Rough figures, taken from calculations and perturbed at random

β-Ga2O3 (space group C2/m), substitutional Cl on the O sublattice next to a N atom occupying an O site by approximate HSE06 (remark: Cl_O–N_O(+4) may not be converged) -> complex binding energy, Cl_O(+1) + N_O(+3) → Cl_O–N_O(+4) -0.84 eV
θ-Al2O3, nearest-neighbour configuration of F on the O sublattice and a single N atom replacing O by approximate HSE06 -> stabilization energy of the pair in F_O(-1) + N_O(-1) → F_O–N_O(-2) 0.01 eV